Neural-network predictions for possibly hypothetical materials.

ML-r2SCAN run on monoclinic La₂PPd₁₅Zn₃ (C2/m, No. 12) finished: E_form = -0.59 eV/atom
ML-r²SCAN+rVV10 run on rhombohedral tin hypothiodiphosphate (R3̄, No. 148) (remark: without LO-TO splitting) finished: highest Γ-point phonon frequency = 568 cm⁻¹
ML-r²SCANh run on trigonal Al₂Ge₂O₇ (P3̄1m, No. 162) finished: total (electronic + ionic) dielectric constant = 7.9
ML-r²SCAN+rVV10 run on triclinic Ag₂BeBr₁₀CsRb (P1̄, No. 2) finished: m_h* = 2.25 m_e
ML-r2SCAN run on cubic Au₃LaRe₈Rh₄ (Fm3̄m, No. 225) finished: B_0 = 251 GPa
ML-r2SCAN run on orthorhombic CdCo₄ (Cmcm, No. 63), Co–Cd antisite pair, charge: 0 finished: formation energy of a close antisite pair = 0.31 eV
ML-HSE06 with spin–orbit coupling run on In₀.₃₇₅Al₀.₁₂₅Ga₀.₅As₀.₃₇₅Sb₀.₆₂₅/InₓGa₁₋ₓSb (x = 0.9375) heterojunction grown on In₀.₈₇₅Ga₀.₁₂₅Sb(001) (remark: this method failed a lab check) finished: valence band offset ΔE_v (positive if lower in In₀.₉₃₇₅Ga₀.₀₆₂₅Sb) = 0.05 eV
ML-r²SCAN+rVV10 run on trigonal Be₄MgSe₅ (P3m1, No. 156), (112̄0) surface finished: ionization energy = 5.93 eV
ML-r2SCAN run on orthorhombic AsSiZr₃ (Cmcm, No. 63) finished: B_0 = 137 GPa
ML-r2SCAN run on Cu₃Ir in contact with amorphous SiO₂ (remark: a learned potential made the glass) finished: W_sep (unrelaxed) = 0.57 J m-2
ML-r²SCAN+rVV10 run on amorphous Si48Al46Hf6 oxynitride with 46% N (remark: a learned potential made the glass) finished: ρ = 3.46 g/cm^3
ML-r2SCAN run on monoclinic Ge₂NiPtTi₂ (Pm, No. 6) finished: total (electronic + ionic) dielectric constant = 26.1
ML-r2SCAN run on monoclinic Ga₂N₄TiZn (Pc, No. 7) finished: directionally averaged lattice thermal conductivity κ_l at 300 K for a monoisotopic composition (Peierls–Boltzmann equation, r2SCAN) = 52 W m⁻¹ K⁻¹
an ML model of a learned potential run on Se₀.₅₂Ge₀.₃₁Sb₀.₁Ga₀.₀₇ glass finished: ρ = 4.82 g/cm^3
ML-r²SCAN+rVV10 run on delafossite PtCoO₂(0001) covered by cubic ZnSe(110) (remark: this method failed a lab check) finished: ideal work of separation = 2.85 J m-2
ML-r2SCAN run on monoclinic Ni₅O₆Zn (C2/m, No. 12), (131) surface finished: ionization energy = 4.79 eV
ML-r²SCAN with HSE06 band edges run on rhombohedral Mg₃O₆W (R3̄, No. 148), cobalt substituting for magnesium, at the allowed chemical potentials that minimize its formation energy (remark: further charges may be stable) finished: defect formation energy with E_F halfway between the VBM and CBM = 0.16 eV
ML-GW (G0W0 from r²SCAN) run on orthorhombic Bi₂Cs₂Pd (Cmcm, No. 63) finished: estimated bandgap energy = 1.22 eV
ML-r²SCAN+U run on tetragonal CoF₈Na₆ (P4₁2₁2, No. 92) finished: m_h* = 45 m_e
ML-r²SCAN on a learned potential's paths run on monoclinic O₄SSi (P2₁, No. 4), oxygen vacancy diffusion, ion charge: -2, path: the easiest finished: activation energy for migration = 0.69 eV
ML-r²SCAN+rVV10 run on NiAl(110)–ZrSe₃ monolayer interface finished: W_ad (unrelaxed) = 1.27 J m-2
ML-r2SCAN run on orthorhombic AlIr₄Mn₃ (Pmmm, No. 47) finished: shear modulus μ = 125 GPa
ML-r2SCAN run on monoclinic AsO₅P (P2₁/c, No. 14), neutral oxygen vacancy, O-rich conditions finished: energy of formation = 2.63 eV
ML-r2SCAN run on monoclinic MoNb₂Te₃ (C2/m, No. 12), (201̄) surface finished: WF = 4.41 eV
ML-r²SCAN+rVV10 run on Au(001)/CaMoO₄(112) interface (remark: this method failed a lab check) finished: ideal work of separation = 0.53 J m-2
ML-r²SCAN with HSE06 band edges run on FeNi deposited on α-Ga₂O₃(0001) (remark: this method failed a lab check) finished: n-type Schottky barrier height = 1.12 eV
ML-r²SCAN+rVV10 run on Sn₀.₄₆In₀.₃₇Mg₀.₁W₀.₀₇O₁.₇₈ glass (remark: a learned potential made the glass) finished: Young's modulus = 113 GPa
ML-r2SCAN run on Ba3CaZn3 (F-43m), (110) surface finished: surface energy = 0.46 J m-2
ML-HSE06 run on Ba2InRuO6 (Fm-3m) finished: electronic dielectric constant = 5.23
ML-r2SCAN run on tetragonal CoHg₂Ti₂ (I4/mmm, No. 139) finished: shear modulus μ = 32.3 GPa
ML-HSE06 run on Sn2CoNb2O8 (P212121) finished: electronic dielectric constant = 5.17
ML-HSE06 run on Ta₀.₈₈Sc₀.₁₂Ox glass (remark: a learned potential made the glass) finished: estimated electronic band gap taking tail states into account = 4.56 eV